# A fitted model's guesses for materials that may not exist (not first-principles results)

ML-r2SCAN+rVV10 run on amorphous La63Ca29Ge8 oxide (remark: a learned potential made the glass) finished: density ρ = 5.34 g/cm3
ML-r2SCAN+rVV10 run on orthorhombic ZnGeN₂ (010)/tetragonal AgAuF₄ (100) (remark: this method failed a lab check) finished: work of separation per unit area = 1.86 J/m²
ML-r2SCAN run on Bi₃NbO₇(110) surface [P1̄], from the bulk band edges finished: IP = 4.65 eV
ML-r2SCAN+rVV10 with HSE06 band edges run on rhombohedral perovskite-structured LaAlO₃ (112̄0) with a Ce (001) overlayer finished: n-type SBH = 0.87 eV
ML-r2SCAN run on MgAg [Pmn2₁] finished: room-temperature resistivity = 4.7 micro-ohm cm
ML-r2SCAN+rVV10 run on Sr₃TaAs₃O(001) surface [Pnma] finished: IP = 3.95 eV
ML-r2SCAN+rVV10 run on amorphous B₀.₆₃Zr₀.₂₈Y₀.₀₉O₁.₂₅N₀.₂₆ (remark: a learned potential made the glass) finished: density ρ = 3.61 g/cm3
ML-r2SCAN+rVV10 with HSE06 band edges run on tetragonal BaWO₄ (001)/orthorhombic ZnGeN₂ (010) heterostructure finished: hole barrier from BaWO₄ into ZnGeN₂ = -2.00 eV
ML-r2SCAN+rVV10 with HSE06 band edges run on AgIn2AsS2 [I-4m2], Ni on In's site, in the growth that favours it most (remark: further charges may be stable) finished: defect formation energy with EF halfway between the VBM and CBM = 1.69 eV
ML-r2SCAN+rVV10 run on SrCaPdAg [Imm2] finished: predicted band gap = 0.00 eV
ML-HSE06 run on Ca₃Y₂Sb₄ [P4₁2₁2], Y-on-Sb antisite defect (remark: further charges may be stable) finished: (−/0) thermodynamic transition level above the valence band edge = 0.48 eV
ML-r2SCAN run on BaSr₄Ti₅O₁₅ [P4/mmm] finished: electronic dielectric constant = 5.73
ML-r2SCAN run on NiRh₂ [P4/nmm] finished: predicted band gap = 0.00 eV
ML-r2SCAN run on amorphous Ta₂O₅-Nb₂O₅-Ga₂O₃ (molar ratio 78:12:10) (remark: a learned potential made the glass) finished: dielectric constant κ (static) = 18.0
ML-r2SCAN with hybrid band edges run on amorphous Pr0.6Zr0.4O1.03N0.44 on monolayer MoS2 (remark: a learned potential made the glass; this method failed a lab check; 4f levels left out) finished: electron barrier from MoS₂ into Pr₀.₆Zr₀.₄O₁.₀₃N₀.₄₄ = 2.62 eV
ML-r2SCAN+rVV10 run on Pm-3m LaAlO3(110) on Pnma AlO2H(100) (remark: this method failed a lab check) finished: work of separation per unit area = 1.19 J/m²
ML-r2SCAN run on MgAl₂SiN₄ [Pmn2₁] finished: κL (avg., isotopically pure, 300 K, r2SCAN-BTE) = 106 W m⁻¹ K⁻¹
ML-r2SCAN+rVV10 run on Sc-ended aluminium diboride-structured ScB₂ (0001) with a RuAl (110) overlayer (remark: this method failed a lab check) finished: interface separation energy = 4.05 J/m²
ML-r2SCAN run on YGa5MoO11 [Pnma] finished: electron effective mass = 3.8 m_e
ML-r2SCAN+rVV10 run on CaSb2O6 [P42/mnm] finished: bulk modulus B0 = 179 GPa
ML-r2SCAN run on Hf (hafnium) [P6₃/mmc], dilute-limit Sn incorporation finished: enthalpy of solution from the pure element = -0.83 eV
ML-RPBE run on Ge₄Os₃O₁₄(010) surface [Pmn2₁] finished: RPBE-calculated nitrogen adsorption energy ΔE_N* = 2.78 eV
ML-PBEsol run on Y₄AsP₂ [Cmcm] finished: bulk modulus B0 = 82 GPa
ML-r2SCAN+rVV10 run on MgHg₃S₄ [P4̄3m], single Hg ↔ Mg site swap, charge: 0 finished: ΔE for site exchange of a nearby atom pair = 0.00 eV